{"compound": "bilayer AlHBr2", "method": "ML-r²SCAN+rVV10", "remark": "this method failed a lab check", "interfacial work of separation [J/m2]": 0.174}
{"compound": "BaCaGaPd4Pb6", "space_group": "R3m", "method": "ML-DFT (r2SCAN)", "plasma frequency [eV]": 3.43}
{"compound": "HfRu on CdSe(0001)", "method": "ML-r²SCAN with HSE06 band edges", "remark": "this method failed a lab check", "n-type barrier height [eV]": -0.40}
{"compound": "Mg2Au on GaAs(001)", "method": "ML-r²SCAN with HSE06 band edges", "remark": "this method failed a lab check", "n-type barrier height [eV]": 0.56}
{"compound": "AlNbIr", "space_group": "Cmcm", "method": "ML-DFT (r2SCAN)", "estimated E_gap [eV]": 0.00}
{"compound": "amorphous Si88Zr12 oxynitride with 87% N", "method": "ML-r²SCAN+rVV10", "remark": "a learned potential made the glass", "modulus of elasticity [GPa]": 217}
{"compound": "tetragonal YGa(BO₃)₂", "space_group": "I422, No. 97", "method": "ML-DFT (r2SCAN)", "total (electronic + ionic) dielectric constant": 10.4}
{"compound": "NaBiO₃(0001) [R3̄] on an AlGaAs₂(100) [P4̄m2] [zincblende (110)] substrate", "method": "ML-r²SCAN+rVV10", "remark": "this method failed a lab check", "separation work [J/m2]": 0.94}
{"compound": "hexagonal La₂Ni₄CuAl₃", "space_group": "P6̄2m, No. 189", "method": "ML-DFT (r2SCAN)", "bulk modulus K [GPa]": 101}
{"compound": "tetragonal Mg₂Mn₆Pd₉Ru₈ (100)", "space_group": "P4/mbm, No. 127", "method": "ML-DFT (r2SCAN)", "E_surf [J/m2]": 1.92}
{"compound": "amorphous 54.1MgO·25.8Al₂O₃·12.6SiO₂·7.5TiO₂", "method": "ML-hybrid DFT (HSE06)", "remark": "a learned potential made the glass", "estimated band gap (tail states included) [eV]": 4.77}
{"compound": "orthorhombic LaYNiPd", "space_group": "Amm2, No. 38", "method": "ML-DFT (r2SCAN)", "G [GPa]": 21.9}
{"compound": "bilayer NbCo2Te2", "method": "ML-r²SCAN+rVV10", "remark": "this method failed a lab check", "interfacial work of separation [J/m2]": 0.379}
{"compound": "hexagonal NaTaO₂", "space_group": "P6̄m2, No. 187", "method": "ML-DFT (r2SCAN)", "G [GPa]": 114}
{"compound": "monoclinic SrO₂", "space_group": "C2/c, No. 15", "system": "substitutional N on the O site (N_O)", "method": "ML-r²SCAN with HSE06 band edges", "remark": "further charges may be stable", "(0/-1) level relative to the valence band maximum [eV]": 3.09}
{"compound": "cubic Y₃Al₂N (110)", "space_group": "P4₁32, No. 213", "method": "ML-DFT (r2SCAN)", "workfunction [eV]": 3.23}